Surrogate-model predictions

rhombohedral LaAlO$_3$ (space group R$\bar{3}$c), magnesium incorporated on the lanthanum sublattice paired with vanadium at an interstitial site by surrogate HSE06 → binding energy (positive if they attract) (between neutral defects) 5.09 eV
zinc-blende InP (space group F-43m), S on the P sublattice as a nearest neighbour of As at a site normally held by In by surrogate HSE06 → equilibrium binding energy at mid-gap 0.48 eV
4H-SiC (space group P63mc), gallium at a carbon site next to scandium substituting for silicon by ML-estimated HSE06 → binding energy (positive if they attract) (Ga_C(+2) + Sc_Si(0) + h⁺ → Ga_C–Sc_Si(+3)) 1.63 eV
β-Si3N4, C on the Si sublattice in the first coordination shell of the C_Si substitutional defect by ML-predicted HSE06 (remark: shallow levels aren't counted) → E(0/-1) − E_VBM 3.65 eV
wurtzite AlN (space group P63mc), gallium at an aluminum site paired with a C_i interstitial by estimated HSE06 (remark: shallow levels aren't counted) → energy of the 0/-1 transition below the conduction band bottom 1.97 eV
monoclinic HfO2 (space group P21/c), 1NN complex of Ni occupying one Hf site with a single Y atom replacing Hf by ML-estimated HSE06 (remark: shallow levels aren't counted) → +1/0 charge-state transition energy above the VBM 0.52 eV
wurtzite GaN, single O interstitial next to the N interstitial by ML-HSE06 → binding energy (Fermi level at the conduction band's bottom) 0.29 eV
SiGe (space group F-43m), Pd in interstitial configuration carrying total charge +2, ordered zinc-blende by surrogate r2SCAN → energy barrier for diffusion (excluding formation) 0.63 eV
CaF2, interstitial Sb atom in charge state -1, fluorite-type by ML-HSE06 → energy barrier for diffusion (excluding formation) 0.7 eV
zinc-blende AlAs, nearest-neighbor pair of interstitial H and a Cl_As substitution by ML-predicted HSE06 → defect-pair binding energy for Cl_As(+1) + H_i(-1) → Cl_As–H_i(0) 1.12 eV
β-Ga2O3 (space group C2/m), vacancy on the O sublattice in the first coordination shell of the Cr interstitial by estimated HSE06 (remark: shallow levels aren't counted) → transition level above valence band (+4/+2) 1.98 eV
zinc-blende ZnS, vacant Zn site and Ba substituting for Zn side by side by ML-predicted HSE06 → binding energy evaluated at the valence band's top 1.06 eV
alpha-Al2O3, Sn_Al-Zn_Al complex by ML-predicted HSE06 → binding energy (positive if they attract) (between neutral defects) 5.56 eV
Si, Hf atom at an interstitial site in charge state +4, diamond-cubic by surrogate r2SCAN → rate-limiting migration barrier 1.72 eV
cubic BN, nearest-neighbour pair of Mo substituting for B and a single F interstitial by estimated HSE06 → binding energy (positive if they attract) (Fermi level at the conduction band's bottom) 0.72 eV
anatase TiO2 (space group I41/amd), nearest-neighbour configuration of the Cr interstitial and the N_i defect by surrogate HSE06 → neutral complex dissociation energy 1.83 eV
hafnon, HfSiO4, La_Si substitution beside C substituting for O by estimated HSE06 (remark: shallow levels aren't counted) → 0/-1 charge-state transition energy above the VBM 3.78 eV
Si2N2O (space group Cmc21), diffusing Pt interstitials [+2], orthorhombic by ML-estimated r2SCAN → rate-limiting migration barrier 0.86 eV
bulk 2H-WSe2, complex of barium on the tungsten site and phosphorus on the selenium site by ML-HSE06 → neutral binding energy 0.97 eV
monoclinic ZrO2, one Na atom in place of a host Zr atom directly beside Se at a site normally held by O by ML-estimated HSE06 → association energy for Na_Zr(-3) + Se_O(0) → Na_Zr–Se_O(-3) 0.64 eV
α-quartz SiO2, Zn on Si's site next to interstitial F by ML-estimated HSE06 → binding energy, neutral complex from neutral partners 1.4 eV
cubic Y2O3, Ca substituting for Y next to K at an interstitial site by ML-predicted HSE06 → Fermi-level-dependent binding energy at the conduction band's bottom 0.11 eV
zinc-blende GaSb (space group F-43m), complex of a vacancy on the Ga sublattice and a single Mo atom replacing Ga at nearest-neighbour separation by ML-predicted HSE06 → energy released by the reaction Mo_Ga(+1) + v_Ga(-1) → Mo_Ga–v_Ga(0) 0.41 eV
InGaZnO4 (space group P2/m), complex of Sr substituting for Zn and one As atom in place of a host Ga atom at nearest-neighbour separation, an ordered alloy by ML-estimated HSE06 → binding energy at E_F = the conduction band's bottom 0.18 eV
zinc-blende ZnTe, Si on Zn's site next to interstitial Na by ML-HSE06 → binding energy for E_F pinned at the valence band's top -0.64 eV
HfZrO4 (space group Pc), Mg-on-Hf substitution directly beside B occupying one Zr site, an ordered alloy by estimated HSE06 (remark: shallow levels aren't counted) → transition level for -3/-5 relative to the VBM 5.58 eV
tetragonal SrTiO3, F atom occupying an O site next to a Zr_Sr substitution by ML-HSE06 → binding energy with pair and constituents neutral -0.07 eV
Sc2O3 (space group Ia-3), interstitial Zr atoms in charge state +2, bixbyite by ML-r2SCAN → rate-limiting migration barrier 2.17 eV
zinc-blende BAs, Zr_B–V_B pair carrying total charge 0 by ML-predicted HSE06 → energy barrier for diffusion (excluding formation) 4.14 eV
TiSi2 (space group Fddd), Se_Ti with a neighbouring V_Ti, C54 by estimated r2SCAN → migration enthalpy 4.09 eV
rutile SnO2 (space group P42/mnm), single Al atom replacing Sn in the first coordination shell of substitutional Te on the O site by estimated HSE06 → binding energy evaluated at the conduction band's bottom 0.62 eV
WS2 (space group P63/mmc), Cl_int in charge state -1, bulk 2H by ML-estimated r2SCAN → migration enthalpy 0.96 eV